Please note that all values here are machine-learned estimates of the indicated method's results, not actual calculations or measurements. Some random noise has been added.

Q: What is the ML-predicted HSE06 binding energy for the 1NN complex of the N interstitial with substitutional Bi on the Se site in ZnSe (remark: all defects neutral)? A: 1.6 eV.
The ML-predicted HSE06 functional places the neutral complex binding energy for the O_F substitutional defect and substitutional S on the F site side by side in fluorite CaF2 at about 2.4 eV.
For the TiSi2/Ge(001) heterointerface hosting the Al-on-Ge substitution (remark: an idealized interface), the ML-predicted r2SCAN minimum segregation energy (interface minus semiconductor interior, at the most favourable site) is -0.52 eV.
Applied to YB6(111) (calcium hexaboride structure) covered first with 5.5e14 atoms/cm² of S and then with K(110) (remark: not checked against measurements), ML-predicted r2SCAN gives the relaxed interfacial work of separation as about 0.2 J/m².
Estimated segregation energy (negative when the best interface site is more stable than a site inside the semiconductor) for the Ta_i defect at the Si(001) face beneath a layer of Zr3Ga2 (remark: an idealized interface) (ML-predicted r2SCAN): -1.5 eV.
For a substitutional Mg atom at the interface of SiGe(110) with an overlayer of Yb (fcc) (remark: an idealized interface), the ML-predicted r2SCAN best-site segregation energy (interface minus semiconductor interior) is -3.14 eV.
The ML-predicted HSE06 result for the pair binding strength (energy by which the neutral pair lies below its separate neutral constituents) of the O interstitial adjacent to the Hf interstitial in 3C-SiC is about 2.26 eV.
For one Zn atom in an interstitial position at the interface between Ti and SiGe(001) (remark: an idealized interface), we find the ML-predicted r2SCAN energy of segregation (dopant at the optimal interface site minus dopant in the semiconductor) to be about -2.18 eV.
In this work, the interstitial-to-cluster binding energy for the B_i defect trapped by the vacancy-centred C2V cluster in Ge (Fd-3m) (remark: all defects neutral) at the ML-predicted HSE06 level is about 5.34 eV.
Modelling substitutional Bi on the O site next to Ta on the Sc sublattice in Sc2O3 (Ia-3) with ML-predicted HSE06, one finds that the pair stabilization energy (energy saved by combining two neutral defects into a neutral complex) is 2.3 eV.
[ML-predicted r2SCAN] The segregation energy (negative when the best interface site is more stable than a site inside the semiconductor) for the Cr_i defect at the Ta3Au/Si(110) interface (remark: an idealized interface) is -3.3 eV.
Checked the ML-predicted r2SCAN relaxed film-substrate work of separation for the Ir(111)/Ru-ended caesium chloride-type RuSi(111) interface with 2.3 atoms of C per square nanometre (remark: not checked against measurements) and got 3.1 J/m2.
Method: ML-predicted r2SCAN+rVV10; property: work of separation; structure: the Cu(111)/paratellurite-type TeO2(101) interface after the addition of S at an areal density of 10.4 nm^-2 (remark: this method failed a lab check: a work of adhesion's change between two substrates); value: 0.3 J/m2.
The ML-predicted HSE06 number for the total binding energy (fully separated minus clustered, neutral charge states throughout) of a vacancy with three S and one In on neighbouring lattice sites in germanium is 6.8 eV.
Here the binding energy (separated minus paired, all defects neutral) for the nearest-neighbour pair of substitutional H on the S site and Cd substituting for W in monolayer WS2 is given by ML-predicted HSE06 as about 1.9 eV.
ML-predicted HSE06 | the vacancy-centred Sb3SV cluster in germanium | cluster binding energy (isolated neutral vacancy and dopants minus the neutral cluster) | 6.9 eV
Evaluating the neutral binding energy (referenced to the two isolated neutral defects, positive if pairing is favoured) for a complex of a vacancy left by a missing Si atom and In substituting for Si at nearest-neighbour separation in β-Si3N4 with ML-predicted HSE06 gives 2.6 eV.
